ML-r2SCAN+rVV10 shifted to the HSE06 gap predicts that Ag2CaGeSe2S2 (space group C2) has an absorption threshold for vertical transitions at α = 1 μm⁻¹ of 2.19 eV.

ML-r2SCAN shifted to the HSE06 gap predicts that AuSe2 (space group C2/c) has an absorption threshold for vertical transitions at α = 1 μm⁻¹ of 0.84 eV.

ML-r2SCAN shifted to the HSE06 gap gives AgCaBaF7 (space group P21/c, No. 14) an absorption threshold for vertical transitions at α = 1 μm⁻¹ of 3.02 eV.

ML-r2SCAN shifted to the HSE06 gap + SOC predicts that Sr5KSbS2O13 (space group C2/c, No. 15) has an absorption threshold for vertical transitions at α = 1 μm⁻¹ of 4.91 eV.

ML-r2SCAN shifted to the HSE06 gap gives Li5PO4Te (space group P4/nmm, No. 129) an absorption threshold for vertical transitions at α = 1 μm⁻¹ of 4.27 eV.

ML-r2SCAN shifted to the HSE06 gap + SOC predicts that Na2CaBr4 (space group I4/mmm) has an absorption threshold for vertical transitions at α = 1 μm⁻¹ of 5.35 eV.

ML-r2SCAN+U shifted to the HSE06 gap predicts that FeV2O10Pt2 (space group Cm, No. 8) has an absorption threshold for vertical transitions at α = 1 μm⁻¹ of 1.56 eV.

ML-r2SCAN+rVV10 shifted to the HSE06 gap predicts that AgBiBaSe2S (space group Cmcm, No. 63) has an absorption threshold for vertical transitions at α = 1 μm⁻¹ of 1.93 eV.

ML-r2SCAN+rVV10 shifted to the HSE06 gap predicts that BiLi3At4Se (space group P3m1, No. 156) has an absorption threshold for vertical transitions at α = 1 μm⁻¹ of 2.19 eV.

ML-r2SCAN shifted to the HSE06 gap predicts that Ni3MgGe2O8 (space group P-3) has an absorption threshold for vertical transitions at α = 1 μm⁻¹ of 4.72 eV.

ML-r2SCAN+rVV10 shifted to the HSE06 gap predicts that C9H9Cl2Ni3O3S (space group P-1, No. 2) has an absorption threshold for vertical transitions at α = 1 μm⁻¹ of 2.90 eV.

ML-r2SCAN+U shifted to the HSE06 gap gives CrK2H2F8 (space group P21/c, No. 14) an absorption threshold for vertical transitions at α = 1 μm⁻¹ of 3.87 eV.

ML-r2SCAN shifted to the HSE06 gap predicts that MgFe2O7H6 (space group P42/n, No. 86) has an absorption threshold for vertical transitions at α = 1 μm⁻¹ of 4.09 eV.

ML-r2SCAN+U shifted to the HSE06 gap predicts that Ca6N11F (space group P1, No. 1) has an absorption threshold for vertical transitions at α = 1 μm⁻¹ of 1.57 eV.

ML-r2SCAN shifted to the HSE06 gap + SOC gives ThTl2I6 (space group I-4, No. 82) an absorption threshold for vertical transitions at α = 1 μm⁻¹ of 3.29 eV.

ML-r2SCAN+rVV10 shifted to the HSE06 gap predicts that KSbP2S6 (space group P21, No. 4) has an absorption threshold for vertical transitions at α = 1 μm⁻¹ of 3.28 eV.

ML-r2SCAN+rVV10 shifted to the HSE06 gap gives Si2O(PO4)2 (space group P1) an absorption threshold for vertical transitions at α = 1 μm⁻¹ of 8.82 eV.

ML-r2SCAN+U shifted to the HSE06 gap predicts that CrMnF6 (space group Pna21, No. 33) has an absorption threshold for vertical transitions at α = 1 μm⁻¹ of 3.28 eV.

ML-r2SCAN shifted to the HSE06 gap predicts that Ba2CeGdAg2S6 (space group P21) has an absorption threshold for vertical transitions at α = 1 μm⁻¹ of 2.81 eV.

ML-r2SCAN shifted to the HSE06 gap gives Zn2Lu2O5 (space group Pmm2, No. 25) an absorption threshold for vertical transitions at α = 1 μm⁻¹ of 3.89 eV.

ML-r2SCAN+rVV10 shifted to the HSE06 gap gives LuH3O3 (space group P21/c, No. 14) an absorption threshold for vertical transitions at α = 1 μm⁻¹ of 6.68 eV.

ML-r2SCAN+rVV10 shifted to the HSE06 gap predicts that Mn4MgCa3Ra4Te12 (space group P2/m, No. 10) has an absorption threshold for vertical transitions at α = 1 μm⁻¹ of 2.55 eV.

ML-r2SCAN+rVV10 shifted to the HSE06 gap gives K2Tl2P2S6 (space group C2/m) an absorption threshold for vertical transitions at α = 1 μm⁻¹ of 3.21 eV.

ML-r2SCAN+U shifted to the HSE06 gap gives Ru9Ni3K16O24 (space group P1, No. 1) an absorption threshold for vertical transitions at α = 1 μm⁻¹ of 1.72 eV.